# Approximate values from a learned model for possibly hypothetical materials

According to ML-r²SCAN, Ca$_{4}$Cu$_{5}$Sn$_{2}$Au$_{5}$ [R-3m] has a plasma frequency of 4.1 eV.
At the ML-r²SCAN level, Y$_{2}$Rh$_{4}$P$_{5}$ [I4/mmm] shows a plasma frequency of 3.1 eV.